Predictions of a model fitted to DFT for materials that may not exist.

When calcium ruthenium trioxide (CaRuO$_{3}$) in Cmm2, no. 35 is calculated with ML-DFT-PBEsol, the bulk resistivity at room temperature is 67 micro-ohm cm.

We ran ML-DFT-PBEsol on Rh$_{7}$Nb$_{2}$Sr$_{15}$O$_{33}$ in I4$_{1}$/acd, no. 142 and found that its bulk resistivity at room temperature is 110 micro-ohm cm.

When Cr$_{2}$Ti$_{5}$ in C2/c, no. 15 is calculated with ML-DFT-r2SCAN, the bulk resistivity at room temperature is 167 micro-ohm cm.

We ran ML-DFT-r2SCAN on Hf$_{5}$Ge$_{6}$Mo$_{2}$N$_{10}$ in P2$_{1}$2$_{1}$2$_{1}$, no. 19 and found that its bulk resistivity at room temperature is 34.4 micro-ohm cm.

When Ir$_{2}$Hf$_{3}$Y in Pmc2$_{1}$, no. 26 is calculated with ML-DFT-r2SCAN, the bulk resistivity at room temperature is 88 micro-ohm cm.

We ran ML-DFT-r2SCAN on ZrAl2Ge in P4/mmm and found that its bulk resistivity at room temperature is 13.9 micro-ohm cm.

When EuNi4B6Pt8 in Cmcm is calculated with ML-DFT-r2SCAN, the bulk resistivity at room temperature is 38.1 micro-ohm cm.

When Pt$_{3}$Ba$_{2}$Si$_{5}$ in Ibam, no. 72 is calculated with ML-DFT-r2SCAN, the bulk resistivity at room temperature is 64 micro-ohm cm.

When Ru$_{3}$Co in R$\bar{3}$m, no. 166 is calculated with ML-DFT-PBEsol, the bulk resistivity at room temperature is 11.1 micro-ohm cm.

When Co$_{4}$Ti$_{2}$Lu$_{3}$ in Pmmn, no. 59 is calculated with ML-DFT-r2SCAN, the bulk resistivity at room temperature is 63 micro-ohm cm.

We ran ML-DFT-r2SCAN on SnCuRh$_{2}$ in Fm$\bar{3}$m, no. 225 and found that its bulk resistivity at room temperature is 4.44 micro-ohm cm.

When BiSnW$_{8}$ in Fm$\bar{3}$m, no. 225 is calculated with ML-PBEsol with spin–orbit coupling, the bulk resistivity at room temperature is 30.2 micro-ohm cm.